These calculated values have been blurred a little, so none is exact

{"formula": "B4 ZnO", "case": "H_i defect immediately neighbouring a vacancy left by a missing O atom", "xc": "approximate HSE06", "remark": "the atom fills the vacancy", "binding energy (positive if they attract) (v_O(0) + H_i(+1) → v_O–H_i(+1)) [eV]": 0.92}
{"formula": "monoclinic HfO2", "sg": "P21/c", "case": "nearest-neighbour configuration of the S_O substitutional defect and the Nb-on-Hf substitution", "xc": "approximate HSE06", "remark": "a level of Nb_Hf–S_O may be missing", "energy released by the reaction Nb_Hf(-1) + S_O(0) → Nb_Hf–S_O(-1) [eV]": 0.56}
{"formula": "zinc-blende InP", "case": "Zn on the In sublattice and a single Mg atom replacing In on neighbouring sites", "xc": "approximate HSE06", "binding energy with the Fermi level at the conduction band's bottom [eV]": -0.57}
{"formula": "wurtzite GaN", "case": "Mn on the Ga sublattice next to a single P atom replacing N", "xc": "approximate HSE06", "fixed-charge binding energy for Mn_Ga(+2) + P_N(0) → Mn_Ga–P_N(+2) [eV]": 1.1}
{"formula": "ZB GaAs", "case": "Si_As-V_Ga complex", "xc": "approximate HSE06", "remark": "Si_As–v_Ga(0) can rearrange into a lower defect; Si_As–v_Ga can rearrange into a lower defect; v_Ga can rearrange into a lower defect", "binding energy in the neutral charge state [eV]": 0.85}
{"formula": "bixbyite Y2O3", "case": "Hf on Y's site next to interstitial O", "xc": "approximate HSE06", "pair binding energy at total charge +2 [eV]": 0.05}
{"formula": "bulk 2H-WSe2", "case": "Ta_W-V_W pair", "xc": "approximate HSE06", "E_B (neutral) [eV]": 0.76}
{"formula": "4H-SiC", "case": "nearest-neighbour configuration of the Mg_Si substitutional defect and Mg substituting for Si", "xc": "approximate HSE06", "remark": "Mg_Si–Mg_Si can rearrange into a lower defect", "binding energy (positive if they attract) (Fermi level at the valence band's top) [eV]": -0.31}